Properties predicted by machine learning for real and hypothetical materials (not simulated directly):

[an ML model of a dielectric-dependent hybrid+SOC] junction between Pb0.5Sr0.5SnO3 and Ba0.5Sr0.5Hf0.75Sn0.25O3 grown on KTaO3(001) (remark: this method failed a lab check): electron barrier from the first layer into the second = 2.14 eV
[an ML model of a dielectric-dependent hybrid+SOC] junction between AgNbO3 and BiAlO3 grown on LSAT(001) (remark: this method failed a lab check): electron barrier from the first layer into the second = 0.37 eV
[an ML model of a dielectric-dependent hybrid+SOC] Na0.5Ag0.5SbO3/BiInO3 on KTaO3(001) (remark: this method failed a lab check): electron barrier from the first layer into the second = 2.52 eV
[an ML model of a dielectric-dependent hybrid+SOC] junction between LaIn0.75Sc0.25O3 and Bi0.5La0.5LuO3 grown on LaInO3(001) (remark: this method failed a lab check): electron barrier from the first layer into the second = -0.71 eV
[an ML model of a dielectric-dependent hybrid+SOC] β-Al0.75Ga1.25O3/β-Al1.25In0.25Ga0.5O3 on β-Ga2O3(001) (remark: this method failed a lab check): electron barrier from the first layer into the second = 0.03 eV
[an ML model of a dielectric-dependent hybrid+SOC] junction between Ag0.5K0.5TaO3 and BaTiO3 grown on LaAl0.5Sc0.5O3(001) (remark: this method failed a lab check): electron barrier from the first layer into the second = -0.24 eV
[an ML model of a dielectric-dependent hybrid+SOC] junction between β-Ga0.5Al1.5O3 and β-Al1.25In0.5Ga0.25O3 grown on β-Ga2O3(001) (remark: this method failed a lab check): electron barrier from the first layer into the second = -0.80 eV
[an ML model of a dielectric-dependent hybrid+SOC] SrSnO3/CaHfO3 on K0.5Na0.5TaO3(001) (remark: this method failed a lab check): electron barrier from the first layer into the second = 2.49 eV
[an ML model of a dielectric-dependent hybrid+SOC] junction between β-AlGa0.75In0.25O3 and β-AlGaO3 grown on β-Al0.25Ga1.75O3(010) (remark: this method failed a lab check): electron barrier from the first layer into the second = 0.49 eV
[an ML model of a dielectric-dependent hybrid+SOC] junction between KNb0.5Ta0.5O3 and Pb0.5Ba0.5SnO3 grown on SrTiO3(001) (remark: this method failed a lab check): electron barrier from the first layer into the second = 0.18 eV
[an ML model of a dielectric-dependent hybrid+SOC] junction between PbZrO3 and LaInO3 grown on Ca0.5Pb0.5HfO3(001) (remark: this method failed a lab check): electron barrier from the first layer into the second = 0.90 eV
[an ML model of a dielectric-dependent hybrid+SOC] junction between β-Al0.5In0.25Ga1.25O3 and β-In0.25Al0.75GaO3 grown on β-AlGaO3(001) (remark: this method failed a lab check): electron barrier from the first layer into the second = 0.27 eV
[an ML model of a dielectric-dependent hybrid+SOC] junction between β-AlGa0.75In0.25O3 and β-Ga1.75In0.25O3 grown on β-AlIn0.25Ga0.75O3(−201) (remark: this method failed a lab check): electron barrier from the first layer into the second = -0.67 eV
[an ML model of a dielectric-dependent hybrid+SOC] SrTiO3/PbHf0.75Sn0.25O3 on AgNbO3(001) (remark: this method failed a lab check): electron barrier from the first layer into the second = 0.25 eV
[an ML model of a dielectric-dependent hybrid+SOC] junction between Sr0.5Pb0.5Hf0.5Ti0.5O3 and SrHfO3 grown on KTaO3(001) (remark: this method failed a lab check): electron barrier from the first layer into the second = 1.56 eV
[an ML model of a dielectric-dependent hybrid+SOC] junction between β-In0.25Al0.75GaO3 and β-Ga1.5Al0.5O3 grown on β-Al1.5In0.25Ga0.25O3(001) (remark: this method failed a lab check): electron barrier from the first layer into the second = -0.01 eV